# Learned estimates of DFT results for real and hypothetical materials (not simulated directly)

| compound | symmetry | method | result |
|---|---|---|---|
| YMg2In | Cmcm | ML-r2SCAN | elastic constant (C66) 36.4 GPa |
| CaYNi2Na | No. 44 | ML-r2SCAN | vibrational free energy (600 K) -181 meV/atom |